Task: estimate the ML-r²SCAN+rVV10 with HSE06 band edges result for Sc-site Mg in monoclinic Ag1 Ba1 Sc1 Te3 [C2/c] (optimal growth conditions for forming the defect) (remark: further charges may be stable).
Answer: formation energy with the Fermi level at midgap 0.01 eV